Estimates for ideal, clean interfaces

Task: estimate the ML-predicted r²SCAN+rVV10 result for cubic germanium telluride (100) on beryllium telluride (100).
Answer: ideal work of separation 0.45 J/m2

Q: What does ML-predicted r²SCAN+rVV10 give for chromium monoboride (010) on manganese telluride (0001) (remark: this method failed a lab check: work of separation)?
A: The ideal work of separation is 1.81 J/m2.

Task: estimate the ML-predicted r²SCAN+rVV10 result for HfW2(100) on bismuth ruthenate (100).
Answer: ideal work of separation 5.45 J/m2

Q: What does ML-predicted r²SCAN+rVV10 give for MnPd(110) on indium antimonide (110) (remark: this method failed a lab check: work of separation)?
A: The ideal work of separation is 1.86 J/m2.

Task: estimate the ML-predicted r²SCAN+rVV10 result for Pnma Cr3C(001) on P-3m1 Co2AlSi2(0001).
Answer: ideal work of separation 4.75 J/m2

Task: estimate the ML-predicted r²SCAN+rVV10 result for rhenium(0001) on calcium titanate (001) (remark: this method failed a lab check: a work of adhesion's change between two substrates).
Answer: ideal work of separation 1.56 J/m2

Q: What does ML-predicted r²SCAN+rVV10 give for erbium(0001) on holmium monotelluride (100)?
A: The ideal work of separation is 1.83 J/m2.

Q: What does ML-predicted r²SCAN+rVV10 give for bismuth ruthenate (111) on platinum disulfide (0001) (remark: this method failed a lab check: work of separation)?
A: The ideal work of separation is 0.99 J/m2.